Estimated by a model fitted to DFT

Crystal	Theory	Remark	Interfacial work of separation [J m-2]
W-terminated W₂B (001)/Zn (0001) interface	ML-r2SCAN+rVV10	this method has passed no lab check, and failed one on pairs that react	3.51
I4/m Ti5Se4(100) on Fm-3m Pd(100)	ML-r2SCAN+rVV10	-	2.48
Cu₂ZnSnSe₄ (100) [I4̄]/NaCl (100) [Fm3̄m] interface	ML-r2SCAN+rVV10	-	0.16
AlInAs₂ (112) [P4̄m2] [zincblende (110)]/NaBr (110) [Fm3̄m] interface	ML-r2SCAN+rVV10	-	0.66
P6/mmm BaAg5(0001) on I-4 Ti3Ge(101)	ML-r2SCAN+rVV10	-	2.24
P4/mmm MnIr(110) on Pm-3m BaSnO3(100)	ML-r2SCAN+rVV10	this method failed a lab check: work of separation	2.38
Fm-3m LaTe(100) on R-3c Ni3C(10-14)	ML-r2SCAN+rVV10	-	2.47
P (010) [Cmce]/ZrO₂ (111) [P2₁/c] interface	ML-r2SCAN+rVV10	-	0.31
YbSi₂ (101̄1) [P6/mmm]/Mg₂NF (101) [I4₁/amd] interface	ML-r2SCAN+rVV10	this method failed a lab check: work of separation	1.17
I4/mmm NbPd3(112) on R-3c InBO3(10-11)	ML-r2SCAN+rVV10	this method failed a lab check: work of separation	2.06
Cmcm CrB(010) on P42/mnm TiO2(110)	ML-r2SCAN+rVV10	this method failed a lab check: work of separation	2.19
TaO₂ (101) [P4₂/mnm]/Cu₂GeTe₃ (121) [Imm2] interface	ML-r2SCAN+rVV10	-	1.32
NbIr (110) [P4/mmm]/TiB₂ (101̄2) [P6/mmm] interface	ML-r2SCAN+rVV10	-	4.77
Cu (111) [Fm3̄m]/BaAgP (101̄0) [P6₃/mmc] interface	ML-r2SCAN+rVV10	this method failed a lab check: work of separation	1.17
Pa-3 RuS2(100) on Pm-3m UO3(110)	ML-r2SCAN+rVV10	-	0.94
Mg (101̄1) [P6₃/mmc]/PtSi (100) [Pnma] interface	ML-r2SCAN+rVV10	-	2.47
NbN (101̄2) [P6̄m2]/Ti₃Se₄ (101̄0) [P6₃/m] interface	ML-r2SCAN+rVV10	-	2.46
Zr₅Si₃ (101̄0) [P6₃/mcm]/ZrGe (110) [Pnma] interface	ML-r2SCAN+rVV10	-	3.72
I41/amd BaCu2O2(100) on Fd-3m ZnFe2O4(111)	ML-r2SCAN+rVV10	-	1.27
TaAs (101) [I4₁md]/MnPd (110) [P4/mmm] interface	ML-r2SCAN+rVV10	-	3.24
CoAl (110) [Pm3̄m]/ZrPtGe (001) [Pnma] interface	ML-r2SCAN+rVV10	-	3.47
Cu₃TaSe₄ (110) [P4̄3m]/CaTiO₃ (001) [Pnma] interface	ML-r2SCAN+rVV10	-	0.82
Bi₂In₄S₉ (100) [P2₁/m]/NaTmS₂ (101̄4) [R3̄m] interface	ML-r2SCAN+rVV10	-	0.49
I4/mmm Ba2PbO4(001) on F-43m BeS(100)	ML-r2SCAN+rVV10	-	1.69